These calculated values have been blurred a little, so none is exact.

Evaluating the association energy (V_O^{-2} + V_O^{-2} → (V_O-V_O)^{-4}, energy released on pairing) for V_O-V_O in hafnon (HfSiO4) with approximate HSE06 hybrid DFT gives about -0.3 eV.
What does approximate r2SCAN meta-GGA give for the association energy (C_O^{-2} + Zr_Hf^{0} → (C_O-Zr_Hf)^{-2}, energy released on pairing) of C_O-Zr_Hf in Hf1 O2 (Pca21, No. 29)? -0.04 eV.
As for H_i-H_i in CuAu-I ordered In0.5Ga0.5As (modeled as an ordered alloy), the association energy (Fermi energy at the conduction band edge, energy released on pairing) with approximate HSE06 hybrid DFT comes out at about 1.01 eV.
Note that the approximate r2SCAN meta-GGA association energy (Zr_Sc^{+1} + Zr_Sc^{+1} → (Zr_Sc-Zr_Sc)^{+2}, energy released on pairing) for Zr_Sc-Zr_Sc in cubic Sc2O3 is -0.1 eV.
The association energy (Fermi energy at the conduction band edge, energy released on pairing) obtained with approximate HSE06 hybrid DFT for Al on Zn's site next to interstitial H in zinc-blende ZnS (F-43m) is about 1.5 eV.
In the case of Sr_Zr-Ti_Zr in monoclinic ZrO2 (remark: the host may rearrange around Sr_Zr–Ti_Zr(0); the host may rearrange around Sr_Zr(+2); the host may rearrange around Ti_Zr(+2)), the association energy (Fermi level at the host's own trapped hole's level, energy released on pairing) from approximate HSE06 hybrid DFT is 0.3 eV.
Approximate HSE06 hybrid DFT puts the association energy (Fermi energy at mid-gap, energy released on pairing) for Ca_Hf-Lu_Hf in monoclinic HfO2 at -1.0 eV.
The approximate HSE06 hybrid DFT data give the association energy (Fermi energy at the conduction band edge, energy released on pairing) for V_O-V_O in beta-Ga2O3 (C2/m, No. 12) as -0.07 eV.
[approximate HSE06 hybrid DFT] The association energy (O_N^{+1} + V_B^{0} → (O_N-V_B)^{+1}, energy released on pairing) for O_N-V_B in c-BN is about 0.69 eV.
In approximate HSE06 hybrid DFT, the association energy (Mn_Ga^{+2} + Zn_Ga^{-1} → (Mn_Ga-Zn_Ga)^{+1}, energy released on pairing) associated with Mn on Ga's site next to Zn on Ga's site in wurtzite GaN (P63mc) is about 1.4 eV.
